Estimates, from a fitted model

For each compound: ML-estimated zero-frequency dielectric constant; ML-estimated volume per atom [Å³/atom]; ML-estimated thermal conductivity [W m⁻¹ K⁻¹]; ML-estimated band gap [electron volts]
Si0.01Ge0.99 | 17 22.7 19 0.72
BaPdO3 | 17 14.45 3.8 1.74
Sr2LaPO6 | 15 14.29 1.8 6.01
AgCl0.92Br0.08 | 11 21.8 0.60 3.07
Cu4B6O13 | 6.4 9.05 12 3.67
Y2Zn2SiO7 | 12 12.19 2.9 5.12
CsNdSb2O7 | 15 15.30 1.9 3.75
Yb0.4Er0.6VO4 | 11 13.12 4.8 3.59
ZnTeWO6 [P21212] | 17 13.14 1.6 3.80
Li4Rb5B3O9 | 7.8 14.43 1.2 5.44
CaIF | 8 25.0 2.3 6.21
MgTl2O4 | 14 13.18 4.7 2.21
Cs2TeH6S0.7Se0.3O10 | 6.9 13.79 0.79 4.41
CaNa2Nb2O7 | 35 12.72 1.7 3.73
Tb2Ga3Sb2P3 | 20 22.9 2.5 0.48
SmIn0.7Yb0.3O3 | 18 13.94 3.4 3.68
Sr4GdB3O10 | 11 13.62 1.5 5.82
Ba2Ti2ZnO7 | 23 14.23 1.5 3.96
Na2TiBa4Hg3O10 | 18 16.83 0.9 2.81
Mn4B6O13 | 7.8 9.32 9 5.15
BaSiH2O4 | 9 12.06 1.9 6.88
LiNbMgO4 [P4322] | 12 10.88 2.9 4.35
Nd2MnCoO6 | 18 11.47 2.6 1.26
PdCl4 | 5.0 24.2 3.3 1.42
Rb2HfI6 | 8 42.3 0.50 2.58
Sr7Hf2Zr3TiO19 | 49 13.70 2.6 4.03
ZrCuO3 | 15 11.85 4.2 2.67
Ba2Ta0.95Nb0.05Mo0.02BiO6.06 | 100 15.69 1.4 2.86
Zr0.2Sn0.8PbO3 | 110 13.93 1.9 3.46
Sr5Ta3.79Nb0.21O15 | 35 13.37 1.6 4.31
Al0.85Ga0.15N | 9 10.60 24 5.46
Ba2Yb0.1Tb0.9NbCe0.018O6.036 | 42 15.20 2.4 3.57